All results below come from a machine-learned surrogate that estimates what the named method would give; none is a calculation or measurement. Some random noise has been added.

Entry for interstitial O next to interstitial Pd in MgO (Fm-3m): ML-estimated HSE06 hybrid DFT association energy (neutral defects, energy released on pairing) = 3.74 eV.
For B-terminated CuAl2-structured Ta₂B(001) covered first with Mn at a dose of 1.0e15 cm^-2 and then with La(111) (remark: this method has passed no lab check, and failed one on pairs that react), the relaxed work of separation (impurity left on the energetically preferred surface) expected from ML-estimated r2SCAN+rVV10 is 3.7 J/m².
In ML-estimated HSE06 hybrid DFT, the total binding energy (neutral cluster relative to all its separate neutral parts, positive if bound) associated with the vacancy-dopant cluster GeMg3V in Si (silicon) is 5.6 eV.
At the ML-estimated HSE06 hybrid DFT level, the E_bind (isolated defects minus complex) for neutral pair from neutral constituents for a Sr_Zn-Ni_i pair in ZnSe is 0.8 eV.
This section concerns a film of Ni(111) on zircon-structured ZrSiO₄(101) with 1/3 ML of N at the interface (remark: this method failed a lab check: a work of adhesion's change between two substrates), whose relaxed work of adhesion in ML-estimated r2SCAN+rVV10 is about 1.26 J/m².
For reference, the ML-estimated HSE06 hybrid DFT binding energy (positive if they attract) (between neutral defects) for gallium-site aluminum next to gallium-site cadmium (Al_Ga–Cd_Ga) in GaAs (gallium monoarsenide) is 0.5 eV.
